Surrogate-model predictions for known or invented materials (not simulated directly):

Task: estimate the ML-r²SCAN result for Ti5RhAl4 [P4/mmm].
Answer: G 67 GPa

Task: estimate the ML-r²SCAN result for Ti3VW [R3m].
Answer: G 52 GPa

Q: What does ML-r²SCAN give for Sc2Rh5SiB2 [P4/mbm]?
A: The predicted electronic band gap is 0.0 eV.

Q: What does ML-r2SCAN+rVV10 give for NaTl3Cl6 [P2_1/c]?
A: The enthalpy of formation is -1.3 eV/atom.